Machine-learning estimates, not calculations

β-Ga2O3, Ti-on-Ga substitution with an extra Ga atom between lattice sites as its nearest neighbour; ML-predicted HSE06 (remark: shallow levels aren't counted); transition level above valence band (+3/+1) 3.63 eV
rutile GeO2, B_Ge-Hf_Ge complex; surrogate HSE06 (remark: shallow levels aren't counted); 0/-1 level relative to the VBM 0.69 eV
Al2O3 [R-3c], Ru migration by the interstitial mechanism, corundum, charge 0; ML-predicted HSE06; hopping barrier for long-range diffusion 2.25 eV
HfO2 [Pca21], Zr on Hf's site next to interstitial F; ML-predicted HSE06 (remark: shallow levels aren't counted); transition level above valence band (0/-1) 1.2 eV
wurtzite GaN, Li at a site normally held by Ga adjacent to Hf on the Ga sublattice; surrogate HSE06; binding energy for E_F pinned at the conduction band's bottom 1.19 eV
zinc-blende GaAs, Lu_Ga–V_Ga pair [-3]; estimated r2SCAN; kinetic barrier to long-range diffusion 2.21 eV
4H-SiC, Zn on C's site next to a vacancy of Si; surrogate HSE06; binding energy associated with Zn_C(0) + v_Si(0) → Zn_C–v_Si(0) 4.33 eV
zinc-blende ZnTe, Sr on Zn's site next to interstitial Cl; ML-estimated HSE06; binding energy (positive if they attract) (Sr_Zn(0) + Cl_i(-1) → Sr_Zn–Cl_i(-1)) 0.31 eV